formula & theory & remark & work of separation (WoS) [J/m²] \\
\hline
P6$_{3}$/mmc PdTe (10$\bar{1}$0)/I4/mmm OsAl$_{2}$ (001) & ML-r2SCAN+rVV10 & this method failed a lab check & 2.01 \\
P2$_{1}$/c Pd$_{7}$Se$_{2}$ (001)/P6$_{3}$/mmc LiNbO$_{2}$ (0001) & ML-r2SCAN+rVV10 & this method failed a lab check & 1.33 \\